compound; symmetry; method; bandgap (r2SCAN, SOC not included) [eV]
Rb3AuBr2; I4/mmm; ML-r2SCAN; 3.36
Ag2CdSiTe4; I-42m; ML-r2SCAN; 0.66